* InAs0.625P0.375/In0.25Al0.75As0.5625Sb0.4375 interface grown on GaAs0.375Sb0.625(110): ML-HSE06 + SOC (remark: this method failed a lab check) ΔEv (InAs0.625P0.375 relative to In0.25Al0.75As0.5625Sb0.4375) -0.15 eV
* crystalline HfTl on amorphous ZrO2: ML-r²SCAN (remark: a learned potential made the glass) rigid work of separation 2.91 J/m2
* trigonal BSn4 (P3_121, no. 152), neutral tin vacancy defect, under tin-rich conditions: ML-r²SCAN defect formation energy 1.05 eV
* P-6m2 MoP(10-10) on F-43m BeSe(110): ML-r2SCAN+rVV10 with HSE06 band edges (remark: this method failed a lab check) φBn 1.66 eV
* orthorhombic Ca2Si (Pnma, no. 62), calcium vacancy defect: ML-HSE06 (remark: further charges may be stable) (0/−) thermodynamic transition level above the valence band edge 0.00 eV
* HfSiS contact to single-layer PdS2: ML-r2SCAN+rVV10 with HSE06 band edges (remark: this method failed a lab check) φBn 0.76 eV
* cubic PtZnSn (F-43m, no. 216), neutral tin vacancy defect, under tin-rich conditions: ML-r²SCAN defect formation energy 1.99 eV
* amorphous Si-Y-Sc-O (cation ratio Si:Y:Sc = 55:36:9): an ML model of a learned potential mass per unit volume 3.50 g/cm3
* Mo(110) contact to single-layer MoSi2N4: ML-r2SCAN+rVV10 unrelaxed W_sep 0.87 J/m2
* Fm-3m YP(100) on Immm V3B4(001): ML-r2SCAN+rVV10 (remark: this method failed a lab check) work of interfacial separation 2.60 J/m2
* tetragonal ScMnNi2 (P4/mmm, no. 123): ML-r²SCAN estimated energy gap 0.00 eV
* CaRh2Zn2 (I4/mmm), Rh and Zn on each other's sites, charge: 0: ML-r²SCAN formation energy of a pair of neighbouring anti-site defects 0.91 eV
* hexagonal Sr6Ho3Si4AgSe19 (P6_3, no. 173): ML-HSE06 (remark: 4f levels left out) estimated energy gap 2.72 eV
* orthorhombic W2NiPt3 (Pmma, no. 51): ML-r²SCAN shear modulus μ 137 GPa
* Tl2Ba3Cu2Sb2S10 (C2/m): ML-HSE06 clamped-ion dielectric permittivity ε(∞) 6.39
* AlN (F-43m), Al migration by the vacancy mechanism, charge: 3, path: the easiest: ML-r2SCAN on a learned potential's paths migration energy 2.34 eV